* TbIr2Ga in R-3m: ML-r2SCAN meta-GGA bulk modulus 177 GPa
* In2AsO in P4/mmm: ML-r2SCAN meta-GGA bulk modulus 87 GPa
* Cu5Ga in R32, No. 155: ML-r2SCAN meta-GGA bulk modulus 155 GPa
* Al2TeSCl2 in Cm, No. 8: ML-r2SCAN+rVV10 bulk modulus 18.5 GPa
* K4RbInPb8 in P2/c: ML-r2SCAN+rVV10 bulk modulus 15.8 GPa
* CaCuRhO4 in Imma, No. 74: ML-r2SCAN meta-GGA bulk modulus 140 GPa
* Gd2OBr4 in C2/c: ML-r2SCAN+rVV10 bulk modulus 36.6 GPa
* Ba2Ta6GaWO9 in Pm, No. 6: ML-r2SCAN meta-GGA bulk modulus 179 GPa
* Zr2Ti2NbIn in P21/c, No. 14: ML-r2SCAN meta-GGA bulk modulus 106 GPa
* SrInH3 in C2/c: ML-r2SCAN+rVV10 bulk modulus 28.4 GPa
* BSeF in Pnma, No. 62: ML-r2SCAN meta-GGA bulk modulus 20.1 GPa
* Ag3Bi2P in P4/m, No. 83: ML-r2SCAN meta-GGA bulk modulus 58 GPa
* Hf8Fe17Ge7 in P4/mmm, No. 123: ML-r2SCAN meta-GGA bulk modulus 156 GPa
* La4RhTi3 in Pmm2, No. 25: ML-r2SCAN meta-GGA bulk modulus 45.4 GPa
* NaPb in P4/mmm: ML-r2SCAN+rVV10 bulk modulus 30.7 GPa
* Sn12GePbO28 in P-1, No. 2: ML-r2SCAN+rVV10 bulk modulus 204 GPa